Surrogate-model predictions

| Formula | Theory | Remark | Result |
|---|---|---|---|
| Ag(111) on PbWO4(101) (scheelite structure) | ML-estimated r²SCAN+rVV10 | this method failed a lab check: a work of adhesion's change between two substrates | reversible work per unit area to separate the interface into two free surfaces 0.5 J m⁻² |
| Cr₂AlC(0001) (P6₃/mmc) covered by VNi₃(001) (I4/mmm) | ML-estimated r²SCAN+rVV10 | - | work per unit area to separate the interface into two free surfaces 6.1 J m⁻² |
| Pr₂O₃(110) (Ia3̄) covered by YB₂(101̄1) (P6/mmm) | ML-estimated r²SCAN+rVV10 | this method failed a lab check: work of separation | work per unit area to separate the interface into two free surfaces 1.5 J m⁻² |
| FePt(001) (P4/mmm) covered by Li(110) (Im3̄m) | ML-estimated r²SCAN+rVV10 | - | work per unit area to separate the interface into two free surfaces 3.2 J m⁻² |